Properties predicted by machine learning

Calculations on melt-quenched amorphous TaBiHfZrOx (Ta:Bi:Hf:Zr = 44:25:17:14) with ML-r2SCAN with HSE06's shift (remark: a learned potential made the glass; this method failed a lab check) yield an estimated E_Tauc of 4.3 eV.
Calculations on Hg migration by the interstitial mechanism in Hg2Hf7O16 (R-3) (charge: 2, path: the easiest) with ML-HSE06 on a learned potential's paths yield a diffusion energy barrier of 0.9 eV.
With ML-DFT (r2SCAN), we obtain for Zr3In on an Al2O3 substrate (remark: a learned potential made the glass) a work of separation W_sep without relaxation of 2.1 J/m^2.
Calculations on Y5W2C7 (#65) with ML-DFT (r2SCAN) yield a shear modulus μ of 88 GPa.
With ML-r2SCAN+rVV10 with HSE06 band edges, we obtain for C2/m CuAl(001) on Fm-3m PbSe(100) (remark: this method failed a lab check) a φ_Bn of -0.3 eV.
Calculations on C at an interstitial site in HgGaSbTe (#160) with an ML model of the study of a defect (r2SCAN+rVV10, against HSE06's band edges) (remark: further charges may be stable) yield a ΔH_f of the defect at E_F = E_VBM + E_g/2 in its most favorable growth limit of 4.4 eV.
With ML-r2SCAN+rVV10 with HSE06 band edges, we obtain for chalcopyrite ZnSnSb2(100)/cubic InSb(100) a hole barrier from ZnSnSb2 into InSb of 0.2 eV.
Calculations on the Ba2Cu2NpS5 (10-1) surface (#12) with an ML model of the study of adsorption in HSE06+D4 (starting from r2SCAN+rVV10's structures) yield an E_ads of CO (HSE06+D4) of -0.6 eV.
Calculations on the ScVCoB6 (100) surface (#55) with ML-DFT (r2SCAN) yield an E_vac − E_F of 4.5 eV.
With ML-hybrid DFT (HSE06), we obtain for NiZrS3O12 (R-3) a formation energy from the elements of -1.8 eV per atom.
With ML-DFT (r2SCAN), we obtain for Sn at infinite dilution in zirconium (#194) a solution energy referenced to the solute's elemental chemical potential of -1.3 eV.
Calculations on Ni on Ga's site in Ga2TeS2 (I41md) (in the growth that favours it most) with ML-r2SCAN+rVV10 with HSE06 band edges (remark: further charges may be stable) yield a defect formation enthalpy with the Fermi energy at midgap of 0.9 eV.
Calculations on SbPSe3 (#144) with ML-hybrid DFT (HSE06) yield an estimated bandgap energy of 1.5 eV.
Calculations on NaZn15Sn2P32 (#15) with ML-DFT (r2SCAN) yield an estimated bandgap energy of 0.0 eV.
Calculations on P63/mcm Y5Si3(10-10) on Pnma NiSi(111) with ML-r2SCAN+rVV10 (remark: this method failed a lab check) yield a separation work of 3.4 J/m^2.
Calculations on amorphous Y52Te48 oxide with ML-r2SCAN+rVV10 (remark: a learned potential made the glass) yield an elastic modulus (E) of 65 GPa.
Calculations on Ca5O9S (#14) with ML-DFT (r2SCAN) yield an estimated bandgap energy of 3.9 eV.
With ML-DFT (r2SCAN), we obtain for alpha-europium molybdate a formation energy from the elements of -2.5 eV per atom.
Calculations on Ba4Sr2Sn3O12 (#81) with ML-r2SCANh (remark: without LO-TO splitting) yield a highest-frequency Γ mode without LO–TO splitting of 723 cm⁻¹.
Calculations on substitutional Tl on the Cd site in Cd4Te3S (#31) (growth conditions most conducive to defect formation) with ML-r2SCAN+rVV10 with HSE06 band edges (remark: further charges may be stable) yield a defect formation enthalpy with the Fermi energy at midgap of 0.5 eV.
Calculations on Ti5Si3 deposited on GaN(000-1) with ML-r2SCAN with HSE06 band edges (remark: this method failed a lab check) yield a φ_Bn of 0.8 eV.
With ML-DFT (r2SCAN), we obtain for Cu12MgAl3 (#119) a formation energy from the elements of -0.2 eV per atom.
Calculations on substitutional Gd on the Cd site in cadmium telluride (#181) (growth conditions most conducive to defect formation) with ML-r2SCAN+rVV10 with HSE06 band edges (remark: further charges may be stable) yield a defect formation enthalpy with the Fermi energy at midgap of 0.4 eV.
Calculations on Nb3WAs6Se2 (#44) with ML-vdW-DF3-opt2 yield a formation energy from the elements of -0.5 eV per atom.
With ML-DFT (r2SCAN), we obtain for crystalline Hf3AlN4 on an Al2O3 substrate (remark: a learned potential made the glass) a work of separation W_sep without relaxation of 1.6 J/m^2.
With ML-DFT (r2SCAN), we obtain for Pt3Mo on amorphous SiO2 (remark: a learned potential made the glass) a work of separation W_sep without relaxation of 0.6 J/m^2.
With ML-DFT (r2SCAN), we obtain for Sr2PdAl3 (#194) an estimated bandgap energy of 0.0 eV.
With ML-DFT (r2SCAN), we obtain for TiAl4Co2S7O3 (#81) a static dielectric constant ε_0 of 8.
With ML-r2SCAN+rVV10, we obtain for SiO2(100) [I-42d] covered by hexagonal Mg(0001), lattice match 2 (remark: this method failed a lab check) a separation work of 2.1 J/m^2.
With ML-r2SCAN+rVV10 with HSE06 band edges, we obtain for orthorhombic BiVO4(010)/cubic PbTe(100) a hole barrier from BiVO4 into PbTe of -3.2 eV.
Calculations on a β-AlInxGa1−xO3 (x = 0.5)/β-(AlxGa1−x)2O3 (x = 0.25) heterostructure on a (001) β-Al0.5Ga1.5O3 substrate with an ML model of a dielectric-dependent hybrid with spin–orbit coupling (remark: this method failed a lab check) yield an electron barrier from β-AlIn0.5Ga0.5O3 into β-Al0.5Ga1.5O3 of 0.3 eV.
Calculations on melt-quenched amorphous Si-B-Y-O-N (cation ratio Si:B:Y = 73:15:12, N/(N+O) = 0.57) with ML-r2SCAN with HSE06's shift (remark: a learned potential made the glass; this method failed a lab check) yield an estimated E_Tauc of 4.6 eV.